Surrogate-model predictions

Within ML-estimated HSE06, a defect pair of a lanthanum atom occupying a zinc lattice site and an interstitial beryllium atom in zinc-blende ZnS [F-43m, No. 216] (remark: shallow levels aren't counted) is found to have a transition level above valence band (+3/+1) of 1.98 eV.